Learned estimates of DFT results for real and hypothetical materials (not simulated directly)

Calculations on the (210) surface of ZrTaZn4 in F-43m with ML-r²SCAN yield a specific surface energy of 2.00 J m-2. With ML-r²SCAN, we obtain for crystalline HfVN2/amorphous SiO2 (remark: a learned potential made the glass; this method failed a lab check) an effective work function (EWF) of 3.28 eV. With ML-r²SCAN, we obtain for Co5Ta4La2SiB12 in #123 a ΔEf of -0.56 eV atom⁻¹. With ML-HSE06, we obtain for the (010) CoPbF5 surface in #14 (from the bulk band edges) an ionization energy of 8.97 eV. With ML-r²SCAN, we obtain for a dilute Co solute in V in Im-3m a heat of solution ΔH_sol from the pure element of -0.39 eV. Calculations on the v_H defect in Hf4H6N7NaO2 in #14 with ML-HSE06 (remark: further charges may be stable) yield a charge-state transition level (-/0) referenced to the VBM of 1.01 eV. With ML-r²SCAN with HSE06 band edges, we obtain for the I_O defect in ZnMg3O4 in #221 (optimal growth conditions for forming the defect) (remark: further charges may be stable) a defect formation energy with EF halfway between the VBM and CBM of 5.37 eV. With ML-r²SCAN, we obtain for B in Ir at 900 K a free energy change per solute atom on segregation from the bulk to grain boundaries of -1.59 eV.